# Neural-network predictions for known or invented materials

With ML-r²SCAN+rVV10, we obtain for YTe2O in Cmcm a wavelength (dip in reflectance) of 441 nm.